Surrogate-model predictions for possibly hypothetical materials (not calculations):

Pm-3n Nb3Au(110) on P4/nmm AgLaOS(001); ML-r2SCAN+rVV10 with HSE06 band edges (remark: this method failed a lab check); barrier height Φ_Bn: 0.58 eV
orthorhombic ZrSi (001)/tetragonal Ca2ZnN2 (001) interface; ML-r2SCAN+rVV10 with HSE06 band edges (remark: this method failed a lab check); barrier height Φ_Bn: 0.42 eV
orthorhombic Ti3B4 (001)/cubic Si (111) interface; ML-r2SCAN+rVV10 with HSE06 band edges (remark: this method failed a lab check); barrier height Φ_Bn: 0.45 eV
α-Al (100)/orthorhombic BaSiN2 (010) interface; ML-r2SCAN+rVV10 with HSE06 band edges (remark: this method failed a lab check); barrier height Φ_Bn: 3.75 eV